Neural-network predictions for materials that may not exist (not simulated directly):

Within ML-r²SCAN, Cr₂Si₂O₇ in C2/m is found to have an orientation-averaged linear expansion coefficient α(300 K) of 2.9 10⁻⁶/K. Rh₆Y₃Si₂ in Im-3m was studied in ML-r2SCAN, quasi-harmonic to first order, where its αV/3 at room temperature (r2SCAN) equals 9.5 10⁻⁶/K. Si₂InN in P6₃/mmc was studied in ML-r²SCAN, where its orientation-averaged linear expansion coefficient α(300 K) equals 6.4 10⁻⁶/K. dimolybdenum carbide in Amm2 was studied in ML-r²SCAN, where its orientation-averaged linear expansion coefficient α(300 K) equals 5.4 10⁻⁶/K. CaAl7V8Ge2C4 in P4mm was studied in ML-r2SCAN, quasi-harmonic to first order, where its αV/3 at room temperature (r2SCAN) equals 8.5 10⁻⁶/K. Cd₂TeS in I4₁md was studied in ML-r2SCAN+rVV10, quasi-harmonic to first order, where its αV/3 at room temperature (r2SCAN) equals 3.6 10⁻⁶/K. Within ML-r2SCAN+rVV10, quasi-harmonic to first order, Cu₂Ba₃Ge₂ in Immm is found to have an αV/3 at room temperature (r2SCAN) of 16.5 10⁻⁶/K. trimanganese silicide in Pm-3m was studied in ML-r2SCAN, quasi-harmonic to first order, where its αV/3 at room temperature (r2SCAN) equals 14.5 10⁻⁶/K. Pd₂BaSi₂ in P4/mmm was studied in ML-r²SCAN, where its orientation-averaged linear expansion coefficient α(300 K) equals 13.9 10⁻⁶/K. Within ML-r2SCAN, quasi-harmonic to first order, CaY3In4 in R-3m is found to have an αV/3 at room temperature (r2SCAN) of 15.4 10⁻⁶/K. Within ML-r²SCAN, Hf₃O in R-3c is found to have an orientation-averaged linear expansion coefficient α(300 K) of 6.6 10⁻⁶/K. CaC in P63/mmc was studied in ML-r²SCAN, where its orientation-averaged linear expansion coefficient α(300 K) equals 13.6 10⁻⁶/K.